ML-r²SCAN predicts that Ta$_2$BBi (space group P6$_3$/mmc) has a reflectance at 650 nm of 55 %.
ML-r²SCAN predicts that Sr2Cr4GaSn3 (space group P-4m2) has a reflectance at 650 nm of 47 %.
ML-r²SCAN predicts that Au12Ga3Si (space group P4/mmm) has a reflectance at 650 nm of 74 %.
ML-r²SCAN gives Zr$_2$Pd$_3$PtSb$_4$ (space group P$\bar{4}$m2) a reflectance at 650 nm of 56 %.
ML-r2SCAN+rVV10 predicts that Ba$_8$Au$_3$Ni (space group R$\bar{3}$m) has a reflectance at 650 nm of 59 %.
ML-r²SCAN gives CoHf$_3$Zr$_4$N$_8$ (space group R$\bar{3}$m) a reflectance at 650 nm of 73 %.
ML-r²SCAN gives ordered Sn$_{0.125}$Ge$_{0.875}$ (space group P$\bar{4}$3m) a reflectance at 650 nm of 45 %.
ML-r²SCAN predicts that SrCa$_3$Pd (space group Pm$\bar{3}$m) has a reflectance at 650 nm of 68 %.